Neither calculated nor measured, every value below is a machine-learned model's estimate of what the named method would find. Some random noise has been added.

The surrogate DFT-HSE06 prediction for the binding energy (positive if they attract) (between neutral defects) of Si substituting for Zr paired with Hf substituting for Zr in monoclinic zirconium oxide (P21/c) is -0.1 eV.
For reference, the surrogate DFT-HSE06 binding energy (positive if they attract) (between neutral defects) for interstitial H next to interstitial Li in zinc-blende CdTe (F-43m) is 0.8 eV.
In surrogate DFT-HSE06, the binding energy for neutral pair from neutral constituents (energy released on pairing) associated with a pair made of O substituting for F and a Hf interstitial in cubic CaF2 (Fm-3m, No. 225) is 7.8 eV.
The surrogate DFT-HSE06 number for the E_bind (neutral defects, positive means attraction) of a defect pair of Li substituting for Zn and interstitial Zn in zinc-blende ZnS is 3.6 eV.
In this work, the binding energy (positive if they attract) (between neutral defects) for a N–Pt defect pair (N_i–Pt_La) in rhombohedral perovskite LaAlO3 at the surrogate DFT-HSE06 level is 2.1 eV.
Property: binding energy (positive if they attract) (between neutral defects); system: the complex formed by interstitial nickel and phosphorus substituting for lanthanum in hexagonal La2O3; surrogate DFT-HSE06 value: 1.8 eV.
